1. ErNi5Ir2Pt8 (P-43m): ML-r²SCAN (remark: 4f levels left out) estimated band gap with spin-orbit coupling 0.00 eV
2. Mn9Cu4Pt2Rh9 (P-4m2): ML-r²SCAN estimated band gap with spin-orbit coupling 0.00 eV
3. BaSrMg2Zn2P4 (P21/m): ML-HSE estimated band gap with spin-orbit coupling 1.32 eV
4. CaAu2Bi2 (I4/mmm): ML-r²SCAN+rVV10 estimated band gap with spin-orbit coupling 0.00 eV
5. Cs2Na2TeSe (P4mm): ML-r²SCAN+rVV10 estimated band gap with spin-orbit coupling 2.33 eV
6. HfSi8Te4Se6 (P31m): ML-HSE estimated band gap with spin-orbit coupling 0.69 eV
7. Sr8Pd23PtO32 (I-4m2): ML-r²SCAN+U estimated band gap with spin-orbit coupling 0.02 eV
8. CsAlSi7Te12 (P1): ML-GGA-PBEsol estimated band gap with spin-orbit coupling 1.64 eV
9. Na3LiBeZnF8 (P21): ML-r²SCAN estimated band gap with spin-orbit coupling 6.45 eV
10. Pd2SnTe (Cmmm): ML-r²SCAN estimated band gap with spin-orbit coupling 0.00 eV
11. SrAc2O4 (I-42d): ML-GW (G0W0@r²SCAN) estimated band gap with spin-orbit coupling 5.19 eV
12. La2GaN3 (C2/c): ML-r²SCAN+rVV10 estimated band gap with spin-orbit coupling 2.03 eV